Calculated results with some random noise added

[approximate hybrid DFT (HSE06)] β-Si3N4, defect pair of Si-site Ti and Si-site C: E_bind ((C_Si-Ti_Si)^-3 from C_Si^-2 + Ti_Si^-1, energy cost of separating the pair) = -0.39 eV
[approximate hybrid DFT (HSE06)] tetragonal SrTiO3 (I4/mcm), Al on Ti's site next to Na on Sr's site (remark: sensitive to the host's soft mode; the perfect host can distort, which the reference lacks): E_bind (EF at the CBM, energy cost of separating the pair) = -0.23 eV
[approximate hybrid DFT (HSE06)] zircon-type ZrSiO4, defect pair of Si-site P and O-site F (remark: some electrons of F_O–P_Si(-4) may be the host's own): E(0/−4) - E_VBM = 6.13 eV
[approximate hybrid DFT (HSE06)] cubic diamond (C), defect pair of a substitutional Ge dopant and a substitutional B dopant: E(0/−1) - E_VBM = 1.91 eV
[approximate hybrid DFT (HSE06)] HfO2 (Pca2_1, no. 29), defect pair of Hf-site Ti and Hf-site Al: E(0/−1) - E_VBM = 0.83 eV
[approximate DFT (r2SCAN)] BeO (P63mc), F migration by the vacancy mechanism, wurtzite, on O's site, paired with a vacancy of O, charge +1 (remark: At the highest saddle the closed shell isn't the lowest electronic state): migration energy barrier Em parallel to the (0 0 1) plane = 4.6 eV
[approximate hybrid DFT (HSE06)] 4H-SiC, defect pair of C-site N and Si-site B: E_bind (EF at midgap, energy cost of separating the pair) = 0.72 eV
[approximate hybrid DFT (HSE06)] alpha-quartz SiO2 (P3221), Zr on Si's site next to interstitial O: E_bind ((Zr_Si-O_i)^0 from Zr_Si^0 + O_i^0, energy cost of separating the pair) = -0.14 eV
[approximate hybrid DFT (HSE06)] alpha-Al2O3 (R-3c, no. 167), defect pair of Al-site Si and O-site C (remark: C_O–Si_Al(+5) has rearranged away from the named sites; C_O–Si_Al(+5) may not be converged; the host may rearrange around C_O–Si_Al(+5); C_O(+4) may not be converged): E_bind ((C_O-Si_Al)^+5 from C_O^+4 + Si_Al^+1, energy cost of separating the pair) = -0.57 eV
[approximate hybrid DFT (HSE06)] anatase TiO2, defect pair of Ti-site Y and Ti-site Mg: E_bind ((Mg_Ti-Y_Ti)^-3 from Mg_Ti^-2 + Y_Ti^-1, energy cost of separating the pair) = 0.07 eV
[approximate hybrid DFT (HSE06)] HfZrO4 (Pc, no. 7), defect pair of Hf-site W and Zr-site La, alloy with ordered site occupancy (remark: some electrons of La_Zr–W_Hf(-4) may be the host's own; some electrons of W_Hf(-3) may be the host's own): E_bind ((La_Zr-W_Hf)^-4 from La_Zr^-1 + W_Hf^-3, energy cost of separating the pair) = 0.16 eV
[approximate DFT (r2SCAN)] wurtzite AlN, O interstitial migration, -2 charge state: migration energy barrier Em parallel to the (0 0 1) plane = 1.42 eV